Machine-learning estimates, not calculations

monoclinic zirconia, nearest-neighbor Ge(Zr)–K(i) pair by surrogate DFT-HSE06 → association energy (energy released on pairing) for Fermi level at the conduction band minimum 0.7 eV
2H-molybdenum disulfide, nearest-neighbor Na(Mo)–O(S) pair by ML-predicted DFT-HSE06 → association energy (energy released on pairing) for Na(Mo)^-1 + O(S)^0 + h⁺ ⇌ (Na(Mo)–O(S))^0 1.13 eV
SiO2 (space group P3221), vanadium migration by the interstitial mechanism, α-quartz, charge 0 by ML-DFT-HSE06 → migration barrier 0.86 eV
ZrSiO4 (space group I41/amd), F on O's site next to Mo on Si's site by ML-DFT-HSE06 (remark: shallow levels aren't counted) → (+2/+3) thermodynamic transition level above the valence band edge 2.56 eV
A-lanthanum oxide, nearest-neighbor C(La)–V(La) pair by ML-estimated DFT-HSE06 (remark: shallow levels aren't counted) → (−4/−2) thermodynamic transition level above the valence band edge 4.37 eV
wurtzite zinc oxide (space group P6_3mc), nearest-neighbor Cu(Zn)–Mn(i) pair by ML-estimated DFT-HSE06 (remark: shallow levels aren't counted) → (0/+1) thermodynamic transition level above the valence band edge 1.96 eV
o-hafnium oxide (space group Pca2_1), nearest-neighbor Sc(Hf)–Ta(Hf) pair by ML-estimated DFT-HSE06 → association energy (energy released on pairing) for Sc(Hf)^-1 + Ta(Hf)^0 ⇌ (Sc(Hf)–Ta(Hf))^-1 0.08 eV
cuprous oxide (space group Pn-3m), gallium interstitial migration, cuprite, q = +1 by estimated DFT-r2SCAN → migration barrier 0.52 eV